Surrogate-model predictions

Task: estimate the surrogate HSE06 result for a single Na atom replacing C next to S occupying one C site in 3C-SiC.
Answer: binding energy (positive if they attract) (Na_C(-1) + S_C(+2) → Na_C–S_C(+1)) 1.2 eV

Task: estimate the estimated HSE06 result for an O_N substitution paired with tin replacing an aluminum atom in wurtzite AlN.
Answer: charge-neutral pair binding energy 2.97 eV

Q: What does ML-estimated HSE06 give for Ag on Mo's site next to interstitial Fe in bulk 2H-MoS2?
A: The complex binding energy, Ag_Mo(0) + Fe_i(+1) → Ag_Mo–Fe_i(+1) is 1.21 eV.

Q: What does ML-estimated HSE06 give for the Na_Ga substitutional defect immediately neighbouring N occupying one As site in zinc-blende GaAs (F-43m)?
A: The binding energy for E_F pinned at the conduction band's bottom is 0.92 eV.

Task: estimate the ML-HSE06 result for the C_La substitutional defect adjacent to Si substituting for La in hexagonal La2O3.
Answer: pair binding energy for a Fermi level at mid-gap 0.74 eV

Q: What does surrogate HSE06 give for magnesium replacing a hafnium atom paired with interstitial nickel in monoclinic HfO2 (P21/c)?
A: The energy lowering upon pairing, Mg_Hf(0) + Ni_i(+2) → Mg_Hf–Ni_i(+2) is 1.3 eV.

Q: What does estimated HSE06 give for Na on Ga's site next to interstitial O in InGaZnO4 (P2/m) (an ordered alloy)?
A: The binding energy with the Fermi level at the valence band's top is 1.26 eV.

Q: What does surrogate HSE06 give for the nearest-neighbour configuration of an interstitial O atom and Mg substituting for Si in alpha-quartz SiO2?
A: The binding energy for all-neutral constituents is 2.5 eV.

Task: estimate the ML-HSE06 result for the Zn_Al-Cr_i pair in sapphire (Al2O3).
Answer: pair binding energy (Zn_Al(-1) + Cr_i(+2) → Zn_Al–Cr_i(+1)) 1.32 eV

Q: What does ML-HSE06 give for Sr at a B site paired with interstitial H in cubic BN?
A: The charge-conserving binding energy for Sr_B(-1) + H_i(-1) → Sr_B–H_i(-2) is 0.06 eV.

Q: What does ML-predicted HSE06 give for a nearest-neighbor pair of Hf on the Ga site and As substituting for Ga in wurtzite GaN (P63mc)?
A: The binding energy (positive if they attract) (Fermi level at mid-gap) is -0.81 eV.

Task: estimate the estimated HSE06 result for substitutional molybdenum on the tungsten sublattice next to a rhenium atom occupying a tungsten site in bulk 2H-WS2.
Answer: association energy for Mo_W(0) + Re_W(+1) → Mo_W–Re_W(+1) -0.18 eV

Q: What does estimated HSE06 give for a vacancy of N next to interstitial Cu in orthorhombic Si2N2O?
A: The binding energy (attraction positive) for v_N(-1) + Cu_i(-1) → v_N–Cu_i(-2) is 1.66 eV.

Task: estimate the surrogate HSE06 result for a complex of Ta substituting for Zr and Te occupying one O site at nearest-neighbour separation in monoclinic ZrO2.
Answer: stabilization energy of the pair in Ta_Zr(0) + Te_O(-1) → Ta_Zr–Te_O(-1) 0.73 eV

Task: estimate the ML-predicted HSE06 result for beryllium at a gallium site paired with calcium at a gallium site in zinc-blende GaP.
Answer: fixed-charge binding energy (q = -1) 0.16 eV

Q: What does estimated HSE06 give for a complex of Re replacing a Zn atom and a missing O atom in wurtzite ZnO (P63mc)?
A: The binding energy for Re_Zn(+1) + v_O(0) → Re_Zn–v_O(+1) is 0.19 eV.